Estimates, from a fitted model

Columns: ML-estimated atomic volume [Å³]; ML-estimated melting point T_m [K]; ML-estimated shear modulus [gigapascals]; ML-estimated Debye temperature θ_D [kelvin]
Na2Ge2H2PtO8: 11.65 965 28 355
La1.9Nd0.1S3: 25.0 1991 34 294
BaSbO3Cl: 18.67 1433 26 276
Ca2BiPO6: 13.91 1502 36 372
Y26H8Sb9: 23.2 1829 45 290
Ag3PSi4H2O12 (P-1): 12.31 986 25 366
Re2CoC9O9: 16.70 870 13 265
NiO5SrYb2: 12.42 2150 65 379